README: all listed values are machine-learned estimates of what the stated method would give and should not be cited as calculations or measurements. Some random noise has been added.

Note that the surrogate HSE06 defect binding energy (pair and separate parts all uncharged, positive means bound) for Al substituting for Si and interstitial Cu side by side in SiGe, ordered as zinc blende (the real alloy is random) is about 1.42 eV.
In this work, the relaxed separation work (lower of the values for leaving the impurity on the film or on the substrate) for the Tl(0001)/Li2SiO3(100) (lithium metasilicate structure) interface with 4.0 N atoms per square nanometre (remark: this method failed a lab check: a work of adhesion's change between two substrates) at the surrogate r2SCAN+rVV10 level is 0.36 J/m².
As for the TaGe2/Ge(110) heterointerface hosting interstitial Pd (remark: an idealized interface), the bulk-to-interface transfer energy (dopant energy at the best interface site minus that in the semiconductor) with surrogate r2SCAN comes out at -2.19 eV.
Using surrogate HSE06, we find that the binding energy (drop in energy from two distant neutral defects to one neutral pair) for interstitial Pd and a single In atom replacing Si side by side in SiGe (F-43m) is 1.26 eV.
The surrogate r2SCAN functional places the segregation energy (minimum dopant energy over interface sites minus its energy within the semiconductor) for the Yb3Si5/Ge(001) interface with interstitial B (remark: an idealized interface) at -1.6 eV.
In surrogate r2SCAN, the segregation energy (best interface site versus semiconductor bulk, negative values favour pile-up) associated with the Ga-on-Ge substitution at the plane of contact between Ni3Si and Ge(110) (remark: an idealized interface) is -0.5 eV.
As for Mg(0001) in contact with TiN(001) (rock salt structure) across an interface containing F impurities at 4.1e14 cm⁻² (remark: not checked against measurements), the relaxed separation work with surrogate r2SCAN comes out at about 0.8 J/m2.
Next is one Ag atom in an interstitial position immediately neighbouring an extra vanadium atom between lattice sites in germanium, where surrogate HSE06 puts the pair binding energy (neutral charge states, negative if unbound) at 0.9 eV.
We report the surrogate r2SCAN interfacial work of separation for a film of In(101) on 4H-type SiC(11-20) with C at a dose of 4.7e14 cm^-2 at the interface (remark: not checked against measurements) as 1.5 J/m².
If you need the interfacial segregation energy for substitutional Se on the Ge site sitting between the Cd film and the Ge(001) surface (remark: an idealized interface), surrogate r2SCAN gives about -2.61 eV.
Method: surrogate HSE06; property: binding energy (cost of moving the two defects far apart, all species neutral); structure: Se occupying one O site in the first coordination shell of the B_i defect in β-Ga2O3; value: -1.1 eV.
Within surrogate r2SCAN, the best-site segregation energy for Zr at an interstitial site at the buried interface of Ta2Co-covered Si(001) (remark: an idealized interface) comes to -2.6 eV.
